Formula, Space group, Case, Theory, Remark, Result
Pm-3m LaB6(111) on P-31m CdAs2O6(10-10), -, -, ML-r2SCAN+rVV10, this method failed a lab check, interfacial work of separation 2.18 J m-2
Ca11Au4In9, Cmmm, -, ML-r2SCAN, -, predicted bandgap energy 0.00 eV
glassy Zn0.49Ga0.24Si0.22Al0.05O1.365, -, -, ML-r2SCAN, a learned potential made the glass, static relative permittivity 9.7
CoLi2Zn, C222_1, -, ML-r2SCAN, -, incompressibility 54 GPa
AlGaSb2(001) with a HfW2 overlayer, -, -, ML-r2SCAN with HSE06 band edges, this method failed a lab check, electron barrier height 0.47 eV
MnGa2SeS3, P1, at 300 kelvin, ML-r2SCAN, -, κ_lat without phonon-isotope scattering 9.2 W/(m K)
CsRbAs2S4, P2_1/m, -, ML-r2SCAN+rVV10, -, effective mass of holes 1.87 m_0
Al3RuO6, R-3c, -, ML-HSE06, -, predicted bandgap energy 2.19 eV
ThSiSeS3, C2, S on the Si site (S_{Si}), ML-DD-RSH-CAM, further charges may be stable, donor level (0/+) above Ev 1.22 eV
In0.125Ga0.875As0.8125P0.1875–InxGa1−xAs (x = 0.125) heterointerface on a (001) AlSb substrate, -, -, ML-HSE06+SOC, this method failed a lab check, valence band offset ΔEv (positive if lower in In0.125Ga0.875As) -0.03 eV
LiP5, P4mm, -, ML-r2SCAN+rVV10, -, shear modulus G 21.8 GPa
Ca2NiPbO6, R-3, -, ML-r2SCAN, -, "directionally averaged lattice thermal conductivity κl at 300 K for a monoisotopic composition (Peierls–Boltzmann equation, r2SCAN) 2.59 W/(m K)"
CdGa2Se3, C2/m, "Ga on the Cd site (Ga_{Cd}), in the growth regime where the defect forms most readily", ML-r2SCAN with HSE06 band edges, further charges may be stable, formation energy ΔEf with the Fermi level at the center of the bandgap 0.39 eV
La2Pt2O7, Pnnm, "single La ↔ Pt site swap, charge: 0", ML-r2SCAN+U, -, E_f (close antisite pair) 3.79 eV
Y(0001) on Si2N2O(110) (sinoite structure), -, -, ML-r2SCAN+rVV10, this method failed a lab check, interfacial work of separation 2.78 J m-2
Sc2Mg2Pd, I4/mmm, -, ML-r2SCAN, -, shear modulus G 33.0 GPa